Properties predicted by machine learning for real and hypothetical materials.

compound	space group	method	predicted energy band gap [eV]
NiVMo2O6	R3, No. 146	ML-HSE06	1.82
FrRbHg2F8	I-4, No. 82	ML-HSE06	1.95
Y5TaSe4	I4/m, No. 87	ML-HSE06	0.00
InAlTe5	Cmc21, No. 36	ML-HSE06+D3	1.11
MgMn2V3N4O8	Pm	ML-HSE06	1.30
Ca2MgSb2	Cmc21, No. 36	ML-HSE06	1.21
Ca3Pb2Ti6SnO18	Amm2, No. 38	ML-HSEsol	2.81
C9H6FNO2	P1	ML-HSE06	3.73
KGaOS	Cmcm, No. 63	ML-HSE06	3.90
CsAsP2Se7	C2, No. 5	ML-HSE06	2.08
SrAlP	P63/mmc, No. 194	ML-HSEsol	0.00
InGeTe	P21/m, No. 11	ML-HSE06	0.52
CsLaS2	P63/mmc, No. 194	ML-HSE06	3.33
RbTl(SH)2	I4/m, No. 87	ML-HSE06	2.87
CrGeO4	P42/m, No. 84	ML-HSE06	1.63
Cu5Ga25TeS39	P1, No. 1	ML-HSE06	2.10